Machine-learning estimates for materials that may not exist (not first-principles results).

Within ML-r²SCAN, Ba7Rh2Ag2 (P-1, No. 2) is found to have a Debye temperature of 111 K. Within ML-r²SCAN, Nb2Mo4Si5 (Ibam, No. 72) is found to have a Debye temperature of 573 K. Within ML-r²SCAN, Ag4TeSe5 (P63/m, No. 176) is found to have a Debye temperature of 148 K. Within ML-r²SCAN, Mg2UTa3ZnTe2O18 (Pmm2, No. 25) is found to have a Debye temperature of 417 K. Ag2Au3ZnSb4 (P-4m2, No. 115) was studied in ML-r2SCAN+rVV10, where its Debye temperature equals 139 K. Within ML-r²SCAN, Pd3Sc2Zn3 (Immm, No. 71) is found to have a Debye temperature of 296 K. Within ML-r²SCAN, Na2LiAlBr6 (P-1) is found to have a Debye temperature of 188 K. CeCuIn (P-4m2, No. 115) was studied in ML-r²SCAN, where its Debye temperature equals 237 K. Within ML-r²SCAN, OMn2 (P63/mmc) is found to have a Debye temperature of 433 K. Within ML-r²SCAN, Bi3AsSe3 (Pmm2, No. 25) is found to have a Debye temperature of 163 K. Within ML-r²SCAN, Ca4V2O9 (C2221) is found to have a Debye temperature of 536 K. Within ML-r²SCAN, ErIr2W (Pnma) is found to have a Debye temperature of 280 K.